Estimated by a model fitted to DFT

Pbcn Mo2C(101) on Immm K2PtS2(011) | surrogate r²SCAN+rVV10 (remark: this method failed a lab check: work of separation) | W_sep: 1.18 J/m2